A fitted model's guesses for known or invented materials (not calculations)

AgGaO2 (Pna21), at 300 K by ML-DFT (r2SCAN) => median free path (heat carriers) 1.88 nm